# Values estimated by a neural network for known or invented materials

Sm2Ca2O5 (C2/m); ML-r2SCAN; K_0: 120 GPa
In0.25Al0.75As0.3125P0.6875/Al0.75In0.25P (substrate: GaAs(001)); ML-HSE06 + SOC (remark: this method failed a lab check); conduction-band edge of In0.25Al0.75P above that of In0.25Al0.75As0.3125P0.6875: -0.12 eV
amorphous Sr79Si17Sc4 oxide; ML-r2SCAN (remark: a learned potential made the glass); formation energy: -3.04 eV/atom
Al2Ga8Mg3Ge3P16 (P2/m, no. 10); ML-HSE06; predicted band-gap energy: 1.66 eV
La3MgAg2Ge2Te6 (P4/nmm); ML-r2SCAN+rVV10; enthalpy of formation: -1.05 eV/atom
amorphous Ge34Al23Sb6Te37; ML-r2SCAN+rVV10 (remark: a learned potential made the glass); Young's modulus: 43.8 GPa
TiTa2W8 (C2/m); ML-r2SCAN; enthalpy of formation: -0.07 eV/atom
Si8As12Te80 glass; ML-r2SCAN+D3 (remark: a learned potential made the glass); formation energy: 0.10 eV/atom
amorphous C66H19Si15 at 2.051 g/cm³; ML-r2SCAN+rVV10 (remark: a learned potential made the glass); formation energy: 0.36 eV/atom
LaYZn4Rh2 (Cmcm); ML-r2SCAN; enthalpy of formation: -0.58 eV/atom
SnCaGe (Cmcm, no. 63), (101) facet; ML-r2SCAN; energy of adsorption of H2O (r²SCAN meta-GGA): -0.70 eV
P21/m MoTe2(001) on top of P31c Si3N4(10-10); ML-r2SCAN+rVV10 with HSE06 band edges (remark: this method failed a lab check); n-type barrier height: 4.70 eV
BiSnPd2La (P4/nmm, no. 129), (211) facet; ML-RPBE; RPBE ΔE_ads(*Cl): -1.64 eV
Al2La8Si (C2/m, no. 12), Al–La antisite pair, charge: 0; ML-r2SCAN; E_f (close antisite pair): 1.00 eV
C6H6ClO2PSn (P1, no. 1); ML-r2SCAN+rVV10; enthalpy of formation: -0.41 eV/atom
Bi3Ca9N2 (P-3m1, no. 164); ML-r2SCAN; ρ(300 K): 50 micro-ohm cm
Ru(0001)/HfN(110) stack; ML-r2SCAN+rVV10 (remark: this method failed a lab check); interfacial work of separation: 4.23 J/m²
Al2VSi2O8 (P-3), (0001) surface, from the bulk band edges; ML-HSE06; E_vac − E_VBM: 5.21 eV
CuZn(110)/MgCO3(10−14) stack; ML-r2SCAN+rVV10 with HSE06 band edges; n-type barrier height: 2.85 eV
P212121 As2O5(100)/Pnma GeS(001); ML-r2SCAN+rVV10 with HSE06 band edges; valence-band edge of As2O5 above that of GeS: -3.28 eV
PbHfO3/Sr0.5Pb0.5TiO3 on SrHfO3(001); an ML model of a dielectric-dependent hybrid + SOC (remark: this method failed a lab check); conduction-band edge of Sr0.5Pb0.5TiO3 above that of PbHfO3: -0.80 eV
32Al2O3–32Y2O3–36.1ZrO2 glass (mol%); ML-r2SCAN (remark: a learned potential made the glass); static relative permittivity ε_r: 16.1
Cu3Au(111) on CaMoO4(001) (scheelite structure); ML-r2SCAN+rVV10 with HSE06 band edges; n-type barrier height: 0.68 eV
monolayer SnSe on Zn(10-10); ML-r2SCAN+rVV10; work per unit area to rigidly separate the interface: 0.57 J/m²